# Machine-learning estimates for materials that may not exist (not calculations)

With an ML model of the study of adsorption in HSE06+D4 (starting from r2SCAN+rVV10's structures), we obtain for a (71-1)-oriented monoclinic ordered In0.8Ga0.2Ru surface in C2/m, No. 12 a ΔE_ads(CO) at the HSE06-D4 level of -2.61 eV.

Calculations on the (111) surface of Ni in Fm-3m with ML-BEEF-vdW, on RPBE's structures yield a ΔE_ads of H* (DFT, BEEF-vdW) of -0.38 eV.

With an ML model of the study of adsorption in HSE06+D4 (starting from r2SCAN's structures), we obtain for a (100)-oriented monoclinic RbRe3As2 surface in C2/m, No. 12 a H adsorption energy (HSE06+D4) of -0.06 eV.

With an ML model of the study of adsorption in HSE06 (starting from r2SCAN's structures), we obtain for a (102)-oriented tetragonal Co5Sb4Ge surface in P4/mmm, No. 123 a DFT-HSE06 adsorption energy of atomic hydrogen of -0.39 eV.

Calculations on a (010)-oriented orthorhombic MnTi4S8 surface in Cmcm, No. 63 with ML-RPBE yield a *CO adsorption energy ΔE from RPBE of -0.58 eV.

Calculations on the (170) surface of Ca3RhN3 in Cmcm with ML-RPBE yield a H adsorption energy (RPBE) of -0.81 eV.

Calculations on a (101)-oriented orthorhombic La2Y3Mn2Si5Ru3 surface in Pnma, No. 62 with ML-r²SCAN yield an E_ads(H) from r2SCAN of -1.05 eV.

With an ML model of the study of adsorption in HSE06 (starting from r2SCAN's structures), we obtain for a (01-12)-oriented Chevrel phase YbMo6Se8 surface a DFT-HSE06 adsorption energy of atomic hydrogen of 0.14 eV.